Calculated results with some random noise added

approximate HSE06 gives the Ca_Hf–In_Hf pair in baddeleyite-type hafnium oxide a pair binding energy (> 0 is attractive) for (Ca_Hf–In_Hf)⁻³ formed from Ca_Hf⁻² + In_Hf⁻¹ of -0.31 eV.